Machine-learning estimates

ML-DFT (r2SCAN) run on RhIn/CdZnTe₂(001) finished: interfacial energy = 0.76 J/m2
ML-DFT (r2SCAN) run on NbCr₂/CdTe(001) finished: interfacial energy = 0.95 J/m2
ML-DFT (r2SCAN) run on Pd₃Sn/AlSb(001) finished: interfacial energy = 0.01 J/m2
ML-DFT (r2SCAN) run on Ni₂Si/ZnO(101̄0) finished: interfacial energy = 1.23 J/m2
ML-DFT (r2SCAN) run on SnP₃/Ge(111) finished: interfacial energy = 0.45 J/m2
ML-DFT (r2SCAN) run on Nb₃Ir/Ge(111) finished: interfacial energy = 0.75 J/m2
ML-DFT (r2SCAN) run on ScNi2 on H-terminated diamond(111) finished: interfacial energy = 0.78 J/m2
ML-DFT (r2SCAN) run on Pd₂Si/InGaP₂(001) finished: interfacial energy = 0.91 J/m2
ML-DFT (r2SCAN) run on Hf₂Ni/diamond(111) finished: interfacial energy = 2.41 J/m2
ML-DFT (r2SCAN) run on RhTe/AlGaN₂(0001̄) finished: interfacial energy = 1.95 J/m2
ML-DFT (r2SCAN) run on NbZn₃/BP(001) finished: interfacial energy = 1.36 J/m2
ML-DFT (r2SCAN) run on Zr₃Au/ZnTe(110) finished: interfacial energy = 0.21 J/m2
ML-DFT (r2SCAN) run on NbSn₂/diamond(111) finished: interfacial energy = 3.55 J/m2
ML-DFT (r2SCAN) run on LaTe/diamond(111) finished: interfacial energy = 3.47 J/m2
ML-DFT (r2SCAN) run on RhPb/AlGaSb₂(001) finished: interfacial energy = 0.13 J/m2
ML-DFT (r2SCAN) run on Nb5Si3 on GaAs(110) finished: interfacial energy = 1.25 J/m2
ML-DFT (r2SCAN) run on NiSb on AlGaAs2(110) finished: interfacial energy = 0.93 J/m2
ML-DFT (r2SCAN) run on PdSn₃/InP(110) finished: interfacial energy = 0.60 J/m2
ML-DFT (r2SCAN) run on Pd2Ga on Si(110), with segregated Hf finished: interfacial energy = 0.18 J/m2
ML-DFT (r2SCAN) run on TiB₂/GaAs(001) finished: interfacial energy = 2.24 J/m2
ML-DFT (r2SCAN) run on NiBi2 on BeTe(001) finished: interfacial energy = 0.47 J/m2
ML-DFT (r2SCAN) run on Zr₅Si₃/3C-SiC(001) finished: interfacial energy = 1.99 J/m2
ML-DFT (r2SCAN) run on WIr/GaN(0001̄) finished: interfacial energy = 2.19 J/m2
ML-DFT (r2SCAN) run on Ru₂Si/Cd₂SeTe(001) finished: interfacial energy = 1.29 J/m2
ML-DFT (r2SCAN) run on YC₂/diamond(110) finished: interfacial energy = 3.73 J/m2
ML-DFT (r2SCAN) run on Co2Si on Si(111) finished: interfacial energy = 0.48 J/m2
ML-DFT (r2SCAN) run on Pt₇Cu/ZnTe(001) finished: interfacial energy = 0.56 J/m2
ML-DFT (r2SCAN) run on AuSn/diamond(001) finished: interfacial energy = 4.38 J/m2
ML-DFT (r2SCAN) run on LaPt₂/Ga₂AsP(110) finished: interfacial energy = 0.29 J/m2
ML-DFT (r2SCAN) run on CrB/CdSe(101̄0) finished: interfacial energy = 2.18 J/m2
ML-DFT (r2SCAN) run on Au₃Cu/ZnO(101̄0) finished: interfacial energy = 1.08 J/m2
ML-DFT (r2SCAN) run on YC₂/CdSe(0001) finished: interfacial energy = -1.23 J/m2